Estimated by a model fitted to DFT

Ti4O5 (101) [I4/m]/AgGaS2 (101) [I-42d] interface by ML-r2SCAN+rVV10 (remark: this method failed a lab check: work of separation) → W_sep 2.3 J/m^2
TiO (001) [C2/m]/MoSi2 (110) [I4/mmm] interface by ML-r2SCAN+rVV10 → W_sep 2.6 J/m^2